The following values are all machine-learning estimates of the named functional's results, rather than calculations or measurements. Some random noise has been added.

For the work of separation of tetragonal zirconia-structured ZrO2(001) coated with Co(0001), with aluminum impurities at 7.0e14 cm⁻² at the boundary (remark: not checked against measurements), ML-predicted r²SCAN yields 1.3 J m-2.
Note that the ML-predicted r2SCAN+rVV10 relaxed work of separation (impurity left on the energetically preferred surface) for the Pd(001)/polar orthorhombic hafnia-structured ZrO2(110) boundary decorated with carbon at a dose of 4.5e14 cm^-2 (remark: this method failed a lab check: a work of adhesion's change between two substrates) is 1.6 J m-2.
Q: What is the ML-predicted r²SCAN bulk-to-interface segregation energy for interstitial zirconium where Yb meets Ge(110) (remark: an idealized interface)? A: -2.0 eV.
ML-predicted HSE puts the pair dissociation energy (energy needed to split the neutral pair into isolated neutral defects) for the Bi_S substitutional defect adjacent to one arsenic atom in place of a host S atom in WS2 monolayer at about 1.0 eV.
The ML-predicted r²SCAN result for the film-substrate work of separation (including relaxation, with the impurity remaining on the surface where it is more stable) of AgMg(110) in contact with MoB2(10-14) across an interface containing 12.8 chlorine atoms per square nanometre (remark: not checked against measurements) is 0.3 J m-2.
ML-predicted r²SCAN | an interface holding 7.5 atoms/nm² of fluorine between Ga(010) and 4H-structured SiC(11-20) (remark: not checked against measurements) | interfacial work of separation | 1.5 J m-2
The ML-predicted r²SCAN result for the segregation energy (minimum dopant energy over interface sites minus its energy within the semiconductor) of interstitial platinum at the interface of Si(110) with an overlayer of Nb (remark: an idealized interface) is -2.8 eV.
The ML-predicted HSE prediction for the binding energy (positive if they attract) (between neutral defects) of F on Sb's site next to Pt on Ga's site in zinc-blende GaSb (F-43m) is 0.76 eV.
For the Ge_Si substitutional defect where amorphous Al0.6Si0.4O1.7 meets Si(100) (remark: an idealized interface; a learned potential made the glass), the ML-predicted r²SCAN solute segregation energy (energy with the dopant at its preferred interface site less that with it in the semiconductor) is 0.03 eV.
The ML-predicted HSE result for the neutral binding energy (referenced to the two isolated neutral defects, positive if pairing is favoured) of substitutional fluorine on the Se site in the first coordination shell of one oxygen atom adsorbed on the sheet in WSe2 monolayer is about 1.6 eV.
With ML-predicted HSE, the binding energy (positive if they attract) (between neutral defects) for a lithium–tungsten defect pair (Li_Ga–W_i) in zincblende GaP is 2.8 eV.
